Surrogate-model predictions

[ML-r2SCAN+rVV10] P63/mmc Na3P (0001) covered by P63/mmc Os (10-11) (remark: this method failed a lab check: work of separation): work of separation W_sep = 1.87 J m⁻²
[ML-r2SCAN+rVV10] P-43m Cu3VS4 (110) covered by I4/mmm WSi2 (101) (remark: this method failed a lab check: work of separation): work of separation W_sep = 1.3 J m⁻²
[ML-r2SCAN+rVV10] P-3m1 SrMg2Sb2 (0001) covered by Pm-3m TbHg (111) (remark: this method failed a lab check: work of separation): work of separation W_sep = 1.33 J m⁻²
[ML-r2SCAN+rVV10] Fm-3m NdTe(100) on P42/mnm MgH2(100) (remark: this method failed a lab check: work of separation): work of separation W_sep = 0.78 J m⁻²
[ML-r2SCAN+rVV10] I-42d SiO2 (110) covered by Pm-3n Mo3Ge (110) (remark: this method failed a lab check: work of separation): work of separation W_sep = 2.27 J m⁻²
[ML-r2SCAN+rVV10] I41/a CaWO4 (001) covered by P4/mmm FeNi (001) (remark: this method failed a lab check: work of separation): work of separation W_sep = 1.63 J m⁻²
[ML-r2SCAN+rVV10] Pm-3n Nb3Ge (110) covered by C2/c Ta6S (100): work of separation W_sep = 4.29 J m⁻²
[ML-r2SCAN+rVV10] Pm-3m Ni3Si (111) covered by P63/mmc Nb2GaC (0001): work of separation W_sep = 4.94 J m⁻²
[ML-r2SCAN+rVV10] P312 SrGeTeO6 (11-22) covered by Fm-3m Cu (111) (remark: this method failed a lab check: work of separation): work of separation W_sep = 1.33 J m⁻²
[ML-r2SCAN+rVV10] R-3m Bi2Te3 (0001) covered by Fd-3m MgCu2 (111) (remark: this method failed a lab check: work of separation): work of separation W_sep = 1.07 J m⁻²
[ML-r2SCAN+rVV10] Fm-3m Pt(111) on P312 SrGeTeO6(0001) (remark: this method failed a lab check: work of separation): work of separation W_sep = 0.66 J m⁻²
[ML-r2SCAN+rVV10] F-43m InSb (110) covered by Pm-3m YZn (100) (remark: this method failed a lab check: work of separation): work of separation W_sep = 1.88 J m⁻²
[ML-r2SCAN+rVV10] F-43m InP (100) covered by Pnma PtSi (100) (remark: this method failed a lab check: work of separation): work of separation W_sep = 1.96 J m⁻²
[ML-r2SCAN+rVV10] Pm-3m ScAl3(110) on P63mc InN(11-20) (remark: this method failed a lab check: work of separation): work of separation W_sep = 2.44 J m⁻²
[ML-r2SCAN+rVV10] F-43m ZnTe (110) covered by Fm-3m HfB12 (111) (remark: this method failed a lab check: work of separation): work of separation W_sep = 1.22 J m⁻²
[ML-r2SCAN+rVV10] P6322 Ni3N(10-11) on Fm-3m SrSe(100) (remark: this method failed a lab check: work of separation): work of separation W_sep = 1.42 J m⁻²
[ML-r2SCAN+rVV10] Pcca BiGaO3 (100) covered by P3221 SiO2 (10-10): work of separation W_sep = 2.97 J m⁻²
[ML-r2SCAN+rVV10] Pb(001) on ZrO2(110) (polar orthorhombic hafnia structure) (remark: this method failed a lab check: a work of adhesion's change between two substrates): work of separation W_sep = 0.59 J m⁻²
[ML-r2SCAN+rVV10] P63/mmc TaS2 (0001) covered by Pm-3m ScPt (110): work of separation W_sep = 1.97 J m⁻²
[ML-r2SCAN+rVV10] I4/mcm CoSn2(110) on C2/m Al2O3(100) (remark: this method failed a lab check: work of separation): work of separation W_sep = 0.43 J m⁻²
[ML-r2SCAN+rVV10] P6/mmm YB2 (11-20) covered by Pm-3m TiIr3 (100): work of separation W_sep = 4.77 J m⁻²
[ML-r2SCAN+rVV10] I4/mcm Ta2Ni (211) covered by Fm-3m Rh (110): work of separation W_sep = 6.26 J m⁻²
[ML-r2SCAN+rVV10] P63/mmc Co (10-11) covered by Pm-3n V3Si (100): work of separation W_sep = 4.54 J m⁻²
[ML-r2SCAN+rVV10] Fm-3m ZrC (100) covered by Fm-3m Ag (110): work of separation W_sep = 1.56 J m⁻²
[ML-r2SCAN+rVV10] P42/mnm ZnSb2O6 (100) covered by P-6m2 WC (10-10) (remark: this method failed a lab check: work of separation): work of separation W_sep = 1.83 J m⁻²
[ML-r2SCAN+rVV10] Pa-3 FeS2 (100) covered by Pm-3m HoTl (100) (remark: this method failed a lab check: work of separation): work of separation W_sep = 3.54 J m⁻²
[ML-r2SCAN+rVV10] P213 OsSi (100) covered by P3121 GeO2 (01-11): work of separation W_sep = 2.53 J m⁻²
[ML-r2SCAN+rVV10] P63mc ZnO (0001)B covered by P-3m1 Tm2O2S (0001): work of separation W_sep = 1.69 J m⁻²
[ML-r2SCAN+rVV10] K(110) on TiSi(110) (FeB structure) (remark: this method has passed no lab check, and failed one on pairs that react): work of separation W_sep = 0.94 J m⁻²
[ML-r2SCAN+rVV10] Pnma GdAlO3 (100) covered by P-3m1 Ag2F (01-11) (remark: this method failed a lab check: work of separation): work of separation W_sep = 1.93 J m⁻²
[ML-r2SCAN+rVV10] I41md TaAs(103) on Fd-3m ZrW2(110): work of separation W_sep = 3.65 J m⁻²
[ML-r2SCAN+rVV10] P63/mcm Ta5N6 (0001) covered by P42/mnm TaO2 (100): work of separation W_sep = 2.24 J m⁻²